Surrogate-model predictions

crystal  method  remark  ideal work of separation [J/m^2]
TiSi (001) [Pnma]/LuMg (100) [Pm-3m]  ML-predicted r2SCAN+rVV10  -  2.72
W (100) [Im-3m]/TiAlN2 (001) [P4/mmm] [rock salt (100)]  ML-predicted r2SCAN+rVV10  -  3.8
Ta2N (10-10) [P-31m]/NaI (100) [Fm-3m]  ML-predicted r2SCAN+rVV10  this method failed a lab check: work of separation  0.72
Pt3Sn (111) in contact with SnO2 (101) (rutile type)  ML-predicted r2SCAN+rVV10  this method failed a lab check: a work of adhesion's change between two substrates  2
Fe (110) [Im-3m]/RuGa2 (010) [Fddd]  ML-predicted r2SCAN+rVV10  this method failed a lab check: work of separation  3.45
Hf(0001) on ZrC(110) (rock salt structure)  ML-predicted r2SCAN+rVV10  this method has passed no lab check, and failed one on pairs that react  4.55
I4/mcm Cr5B3(101) on Im-3m Li(110)  ML-predicted r2SCAN+rVV10  -  2.75
Tc (0001) [P63/mmc]/Ni2B (101) [I4/mcm]  ML-predicted r2SCAN+rVV10  -  4.89
YN (100) [Fm-3m]/RuGa2 (001) [Fddd]  ML-predicted r2SCAN+rVV10  -  1.61
LuPO4 (110) [I41/amd]/Li2CN2 (101) [I4/mmm]  ML-predicted r2SCAN+rVV10  -  0.72
V3S (101) [I-42m]/Cr3C (010) [Pnma]  ML-predicted r2SCAN+rVV10  -  5.18
NdGa2 (10-11) [P6/mmm]/AuSn (0001) [P63/mmc]  ML-predicted r2SCAN+rVV10  -  2.21
FePt (101) [P4/mmm]/NaScO2 (0001) [R-3m]  ML-predicted r2SCAN+rVV10  this method failed a lab check: work of separation  0.65
ZrIr3 (100) [Pm-3m]/SrSnO3 (010) [Pnma]  ML-predicted r2SCAN+rVV10  this method failed a lab check: work of separation  3.51
P42/mnm V8N(100) on P4/mmm TiAlN2(110) [rock salt (100)]  ML-predicted r2SCAN+rVV10  -  3.44
Im-3m Ra(100) on P42/mnm TiO2(100)  ML-predicted r2SCAN+rVV10  this method failed a lab check: work of separation  1.2
Fe (110) [Im-3m]/Rb2PbCl6 (110) [Fm-3m]  ML-predicted r2SCAN+rVV10  this method failed a lab check: work of separation  1.6
Rh (100) [Fm-3m]/CuI (110) [F-43m]  ML-predicted r2SCAN+rVV10  this method failed a lab check: work of separation  1.79
Fm-3m SrTe(100) on P42/ncm AuBr(001)  ML-predicted r2SCAN+rVV10  -  0.25
HfN (100) [Fm-3m]/In (110) [I4/mmm]  ML-predicted r2SCAN+rVV10  -  1.39
BaAg5 (10-10) [P6/mmm]/Ni3N (10-11) [P6322]  ML-predicted r2SCAN+rVV10  -  2.77
Ti(0001) on Nb2C(01−11) (anti-CdI2 structure)  ML-predicted r2SCAN+rVV10  this method has passed no lab check, and failed one on pairs that react  4.32
Nb (100) [Im-3m]/Si (110) [Fd-3m]  ML-predicted r2SCAN+rVV10  this method failed a lab check: work of separation  4.23
P-3m1 Zr5Te6(10-10) on Fm-3m HgF2(111)  ML-predicted r2SCAN+rVV10  this method failed a lab check: work of separation  2.56
RbLaSe2 (10-14) [R-3m]/GaBO3 (10-11) [R-3c]  ML-predicted r2SCAN+rVV10  -  1.11
K (110) in contact with IrO2 (101) (rutile type)  ML-predicted r2SCAN+rVV10  this method has passed no lab check, and failed one on pairs that react  1.54
Ta3Al2C (110) [P4132]/YSi2 (001) [I41/amd]  ML-predicted r2SCAN+rVV10  -  3.28
Ti2GaN (0001) [P63/mmc]/SnO (001) [P4/nmm]  ML-predicted r2SCAN+rVV10  this method failed a lab check: work of separation  1.77
CuS2 (110) [Pa-3]/AlAs (110) [F-43m]  ML-predicted r2SCAN+rVV10  this method failed a lab check: work of separation  1.19
Fd-3m PrMg2(110) on P-6m2 TaN(10-10)  ML-predicted r2SCAN+rVV10  -  2.52
LaCuO3 (11-20) [R-3c]/PtIn2 (110) [Fm-3m]  ML-predicted r2SCAN+rVV10  -  2.01
Fm-3m Cu(110) on P21/m HfSe3(10-1)  ML-predicted r2SCAN+rVV10  this method failed a lab check: work of separation  1.58